{"formula": "74SiO2-26ZnO glass (mol%)", "xc": "ML-r2SCAN+rVV10", "remark": "a learned potential made the glass", "energy of formation ΔEf [eV atom⁻¹]": -2.68}
{"formula": "interface between amorphous YGdO3 and SiGe3", "xc": "ML-r2SCAN with hybrid band edges", "remark": "a learned potential made the glass; this method failed a lab check", "CBO (YGdO3 minus SiGe3) [eV]": 2.22}